Estimated by a model fitted to DFT

* Ir(001) on ReB2(11−20) (rhenium diboride structure): ML-estimated r²SCAN+rVV10 (remark: this method has passed no lab check, and failed one on pairs that react) work of separation 5.8 J m⁻²
* Pm-3m RuAl(110) on P4/nmm LaSF(001): ML-estimated r²SCAN+rVV10 (remark: this method failed a lab check: work of separation) work of separation 1.74 J m⁻²
* film of ZnSe(110) (F-43m) on LiO(0001) (P63/mmc): ML-estimated r²SCAN+rVV10 work of separation 0.51 J m⁻²
* film of NiMnSb(100) (F-43m) on Hf2Te(001) (C2/m): ML-estimated r²SCAN+rVV10 work of separation 1.9 J m⁻²